Formula	Space group	Method	Remark	Result
bismuth arsenide (BiAs)	Cmce, orthorhombic	ML-r2SCAN+rVV10	without LO-TO splitting	ω_max(Γ) 196 cm-1
β-(InxGa1−x)2O3 (x = 0.125)/β-Al0.75In0.5Ga0.75O3 heterojunction on β-Al0.25Ga1.75O3(−201)	-	an ML model of a dielectric-dependent hybrid with spin–orbit coupling	this method failed a lab check	CBO (β-Al0.75In0.5Ga0.75O3 − β-In0.25Ga1.75O3) 0.2 eV
Hg2Cd2ZnCa2SrO8	P3m1, trigonal	ML-PBEsol	-	elastic shear modulus 17 GPa
germanium disulfide (GeS2)	C2/m, monoclinic	ML-HSE06	-	optical permittivity ε_opt 5.2